KN$_4$S$_2$ (space group P1) / ML-r²SCAN+rVV10 / mean lattice thermal conductivity with one isotope of each element at 300 K by the Boltzmann equation in r2SCAN 0.8 W/(m K)
LaCu$_3$O$_6$ (space group C2/m), T = 300 K / ML-r²SCAN / isotopically pure lattice thermal conductivity 15 W/(m K)
Sr6PbO8 (space group P2/m), at 300 K / ML-r²SCAN / isotopically pure lattice thermal conductivity 4 W/(m K)
Ba2CdBiSb (space group Cmc21), at 300 K / ML-r²SCAN+rVV10 / isotopically pure lattice thermal conductivity 1.1 W/(m K)
MgIn$_2$Te$_4$Se$_2$ (space group Cm), temperature: 300 / ML-r²SCAN+rVV10 / mean lattice thermal conductivity with one isotope of each element at 300 K by the Boltzmann equation in r2SCAN 1.7 W/(m K)
calcium orthotellurate (space group R3m), temperature: 300 / ML-r²SCAN / mean lattice thermal conductivity with one isotope of each element at 300 K by the Boltzmann equation in r2SCAN 5 W/(m K)
SrGd2BeO5 (space group Pnma), at 300 K / ML-r²SCAN / isotopically pure lattice thermal conductivity 2.7 W/(m K)
Y$_4$Ge$_3$O$_{12}$ (space group R-3) / ML-r²SCAN / mean lattice thermal conductivity with one isotope of each element at 300 K by the Boltzmann equation in r2SCAN 2.9 W/(m K)
Cs$_2$CuSb (space group Cmcm), T = 300 K / ML-r²SCAN+rVV10 / isotopically pure lattice thermal conductivity 0.6 W/(m K)
Y$_2$Ga$_4$O$_9$ (space group P-3c1), temperature: 300 / ML-r²SCAN / mean lattice thermal conductivity with one isotope of each element at 300 K by the Boltzmann equation in r2SCAN 3.2 W/(m K)
Ge9Si (space group R3m), temperature: 300 / ML-r²SCAN / mean lattice thermal conductivity with one isotope of each element at 300 K by the Boltzmann equation in r2SCAN 54 W/(m K)
Ba$_3$MgRhO$_6$ (space group R-3c), T = 300 K / ML-r²SCAN / isotopically pure lattice thermal conductivity 4 W/(m K)
Rb$_2$HgF$_8$ (space group Pmna), T = 300 K / ML-r²SCAN / isotopically pure lattice thermal conductivity 0.6 W/(m K)
Cu$_2$BeSnSe$_4$ (space group P1) / ML-r²SCAN+rVV10 / mean lattice thermal conductivity with one isotope of each element at 300 K by the Boltzmann equation in r2SCAN 6 W/(m K)
La$_2$AlN$_3$ (space group C2/c), T = 300 K / ML-r²SCAN / isotopically pure lattice thermal conductivity 3 W/(m K)
AuReN$_2$ (space group P6$_3$/mmc), temperature: 300 / ML-r²SCAN / mean lattice thermal conductivity with one isotope of each element at 300 K by the Boltzmann equation in r2SCAN 96 W/(m K)